Mg2NiRh(1 1 0) surface (space group Fm-3m) by ML-RPBE → adsorption energy of CH3 by RPBE 0.6 eV
Au alloyed with B (T = 800 K) by ML-r²SCAN → free energy of segregation to grain boundaries -0.2 eV
Rb2GeIr3O12 (space group R-3m) by ML-r²SCAN → predicted band gap 0.0 eV
YU2InO9 (space group P-3m1) by ML-r²SCAN → mean linear thermal expansion at 300 K 7 ppm/K
glassy Al0.81Hf0.12Lu0.07Ox by ML-r2SCAN with HSE06's shift (remark: a learned potential made the glass; this method failed a lab check) → predicted Tauc gap 5.9 eV
In0.8125Ga0.1875As0.8125Sb0.1875/GaSb0.9375As0.0625 interface, (001) orientation, at the in-plane lattice constant of Al0.3125Ga0.6875Sb by ML-HSE06 + SOC (remark: this method failed a lab check) → electron barrier from the first layer into the second 0.7 eV
Cu3Au(111) on Al2O3(11−20) (corundum structure) by ML-r2SCAN+rVV10 with HSE06 band edges → electron barrier 3.4 eV
Mn (space group P4132), dilute Al solute by ML-r²SCAN → heat of solution from its element -0.7 eV
Ir(001)/scheelite-type BaWO4(101) by ML-r2SCAN+rVV10 with HSE06 band edges → electron barrier 2.8 eV
MnPd6Ga5 (space group Cmmm) by ML-r²SCAN → plasma frequency 5.8 eV
SrMnO3 (space group R-3) by ML-r2SCAN+U (remark: without LO-TO splitting) → top optical phonon 686 cm-1
Rh2Pt7 (space group C2/m), (100) surface by ML-RPBE → adsorption energy of N by RPBE 0.5 eV
Pnma PtGe(001) on Fd-3m C(100) by ML-r2SCAN+rVV10 with HSE06 band edges (remark: this method failed a lab check) → electron barrier 4.5 eV
Ba3Fe2As4 (space group Cmcm), at 300 K by ML-r2SCAN+rVV10 → isotopically pure lattice thermal conductivity 1.9 W/(m K)
RhPSe (space group P213), bismuth substitutional on selenium (BiSe), in the growth regime where the defect forms most readily by ML-r2SCAN with HSE06 band edges (remark: further charges may be stable) → formation energy with Fermi level in mid gap 1.9 eV
film of AlInN2(010) [wurtzite (10-10)] on VFeSb(110) by ML-r2SCAN+rVV10 with HSE06 band edges → valence offset (film less substrate) -1.3 eV